interface of In0.375Ga0.625As with GaAs0.6875P0.3125 on GaAs(001) / ML-HSE06 + SOC / predicted band gap of the first layer 0.82 eV
orthorhombic Ru3SrSi6 (space group No. 63) / ML-DFT (r2SCAN) / DOS at the Fermi level 0.262 per eV per atom